Task: estimate the ML-HSE06 result for Tl vacancy in Tl2AuTaS4 [P4332] (remark: further charges may be stable).
Answer: transition level above valence band (0/-1) 0.2 eV

Q: What does ML-r²SCAN+rVV10 give for BiMgO3 [R3]?
A: The shear modulus is 61 GPa.

Q: What does ML-r²SCAN give for the (0001) surface of CrAlO3 [R-3]?
A: The ionization potential is 5.0 eV.

Task: estimate the ML-r²SCAN result for Na4Ca3Ge2N6 [C2/m].
Answer: shear modulus 43 GPa

Task: estimate the ML-r²SCAN+rVV10 result for GdP2S7Tl2 [F-43m].
Answer: electron effective mass 1.7 m_e

Task: estimate the ML-r²SCAN+rVV10 with HSE06 band edges result for the NiAl (110)/Ta2O5 (111) interface.
Answer: electron barrier 0.9 eV

Task: estimate the ML-r²SCAN+rVV10 with HSE06 band edges result for the CuAu (101)/ThO2 (110) interface.
Answer: electron barrier 3.6 eV

Q: What does ML-r²SCAN with HSE06 band edges give for Ta2Ni on Si(110) (remark: this method failed a lab check)?
A: The electron barrier is 0.5 eV.

Q: What does ML-r²SCAN give for Y2Pt2Ge [Immm]?
A: The shear modulus is 41 GPa.

Q: What does ML-r²SCAN+rVV10 give for MgZn4Te5 [I-4]?
A: The electron effective mass is 0.14 m_e.

Task: estimate the ML-r²SCAN result for the amorphous SiO2/HfO2 interface modified by an oxide layer of 75 at.% In and 25 at.% Li on a cation basis (remark: a learned potential made the glass; this method failed a lab check; the HfO2 is largely crystalline).
Answer: threshold shift -0.42 V

Q: What does ML-HSE06 + SOC give for the interface of ZnSe with Al0.625In0.375As grown on GaP(110) (remark: this method failed a lab check)?
A: The hole barrier from the first layer into the second is -0.9 eV.

Task: estimate the ML-r²SCAN+rVV10 with HSE06 band edges result for hexagonal Ti2AlC (0001) on hexagonal Al5C3N (0001) (remark: this method failed a lab check).
Answer: electron barrier 0.3 eV

Task: estimate the ML-r²SCAN result for the (110) OsRhTaZn surface [F-43m].
Answer: work function 4.8 eV

Task: estimate the ML-r²SCAN result for the (100) O7Pr4Zn surface [C2/c] (from the bulk band edges) (remark: 4f levels left out).
Answer: ionization potential 5.3 eV

Task: estimate the ML-r²SCAN with HSE06 band edges result for a Ni_As center in As4Ni4O15Ra [P1] (defect formation energy minimized over growth conditions) (remark: further charges may be stable).
Answer: formation energy with Fermi level in mid gap 3.7 eV